Approximate values: calculated results with some random noise added.

For the Si–vacancy complex (Si_Ga–V_Ga) in beta-gallium oxide (C2/m) (remark: Si_Ga–v_Ga can rearrange into a lower defect), the metastable transition level below conduction band (0/-1) expected from approximate hybrid DFT (HSE06) is about 3.45 eV.
At the approximate hybrid DFT (HSE06) level, the metastable transition level below conduction band (-2/-3) for the Ti–vacancy complex (Ti_Hf–V_Hf) in m-hafnium oxide (remark: the host may rearrange around Ti_Hf–v_Hf(-2); Ti_Hf–v_Hf can rearrange into a lower defect) is 3.0 eV.
The short answer is that the approximate hybrid DFT (HSE06) metastable transition level below conduction band (-1/-2) for the Al–H complex (Al_Hf–H_i) in monoclinic hafnium oxide is 2.07 eV.
The approximate hybrid DFT (HSE06) metastable transition level below conduction band (+1/0) for the O–Si complex (O_N–Si_N) in beta-silicon nitride is about 3.94 eV.
The approximate hybrid DFT (HSE06) data give the metastable transition level below conduction band (-1/-2) for the Al–Ga complex (Al_Ti–Ga_Ti) in rutile titanium dioxide (remark: sensitive to the host's soft mode) as about 3.44 eV.
For a system consisting of the Ga–Ga complex (Ga_Sn–Ga_Sn) in romarchite (tin monoxide), the approximate hybrid DFT (HSE06) metastable transition level below conduction band (+2/+1) is about 0.32 eV.
The metastable transition level below conduction band (+1/0) that approximate hybrid DFT (HSE06) assigns to F on O's site next to Si on Sc's site in cubic Sc2O3 (Ia-3) is about 1.41 eV.
Next is Hf vacancy in HfZrO4 (Pc, an ordered alloy) (remark: v_Hf can rearrange into a lower defect), where approximate hybrid DFT (HSE06) puts the metastable transition level below conduction band (-2/-3) at 3.77 eV.
Note that the approximate hybrid DFT (HSE06) metastable transition level below conduction band (-2/-3) for a P-site vacancy in zinc-blende gallium phosphide (remark: v_P(-3) can rearrange into a lower defect; v_P can rearrange into a lower defect; a lower state of v_P(-3) may be missing) is -0.07 eV.
This section concerns the Si–Ta complex (Si_Hf–Ta_Hf) in monoclinic HZO (Pc, ordered alloy structure) (remark: some electrons of Si_Hf–Ta_Hf(-2) may be the host's own), whose metastable transition level below conduction band (-2/-3) in approximate hybrid DFT (HSE06) is about 0.42 eV.
Based on approximate hybrid DFT (HSE06), the metastable transition level below conduction band (-6/-7) for the W–Y complex (W_Hf–Y_Zr) in monoclinic HZO (Pc, ordered alloy structure) (remark: some electrons of W_Hf–Y_Zr(-7) may be the host's own; W_Hf–Y_Zr(-7) may not be converged) is estimated at about 0.5 eV.
For the F–Sr complex (F_O–Sr_Hf) in monoclinic HZO (Pc, ordered alloy structure), the approximate hybrid DFT (HSE06) metastable transition level below conduction band (-2/-3) is 0.19 eV.
The metastable transition level below conduction band (0/-1) that approximate hybrid DFT (HSE06) assigns to the N–N complex (N_O–N_O) in zircon-type hafnium silicate is 3.32 eV.
When the N–Ta complex (N_O–Ta_Hf) in polar orthorhombic hafnium oxide (Pca21) (remark: some electrons of N_O–Ta_Hf(-3) may be the host's own) is treated with approximate hybrid DFT (HSE06), the metastable transition level below conduction band (-2/-3) is about 0.75 eV.
Approximate hybrid DFT (HSE06) puts the metastable transition level below conduction band (+5/+4) for the Ca–N complex (Ca_Zr–N_O) in monoclinic zirconia (remark: Ca_Zr–N_O(+5) may not be converged) at 4.69 eV.
For the C–H complex (C_O–H_i) in monoclinic gallium oxide (remark: C_O–H_i(+5) may not be converged; the host may rearrange around C_O–H_i(+5)), the approximate hybrid DFT (HSE06) metastable transition level below conduction band (+5/+4) is about 2.6 eV.
Within the approximate hybrid DFT (HSE06) approximation, the metastable transition level below conduction band (+3/+2) for Sn on Zn's site next to Sn on Zn's site in wurtzite ZnO (P63mc) takes the value 1.48 eV.
Using approximate hybrid DFT (HSE06), we find that the metastable transition level below conduction band (+2/+1) for the O–S complex (O_N–S_N) in c-boron nitride is 1.29 eV.
